ML estimates for real and hypothetical materials (not simulated directly)

Crystal & Symmetry & Theory & C12 [GPa] \\
\hline
SrCa$_{6}$ & C2/m & ML-r2SCAN & 11 \\
LaMnRhGa$_{2}$ & I$\bar{4}$m2 & ML-r2SCAN & 62 \\
H$_{3}$Se$_{2}$S & P2/m & ML-r2SCAN+rVV10 & 9 \\
Pb$_{2}$MnRuO$_{6}$ & I4/m & ML-r2SCAN+U & 103 \\
CsRb$_{7}$S$_{12}$ & P4/mmm & ML-r2SCAN+rVV10 & 13 \\
Ti$_{4}$Nb$_{4}$Cu & I4/mmm & ML-r2SCAN & 109 \\
La$_{2}$GeO$_{4}$Se & Pbcm & ML-r2SCAN & 72 \\
Ba9In3As2 & P-3m1 & ML-r2SCAN+rVV10 & 14 \\